Machine-learning estimates, not calculations

* ferroelectric orthorhombic HfO2, one As atom in place of a host Hf atom adjacent to N at a site normally held by O: ML-estimated HSE06 (remark: shallow levels aren't counted) +6/+4 ionization level above the VBM 0.74 eV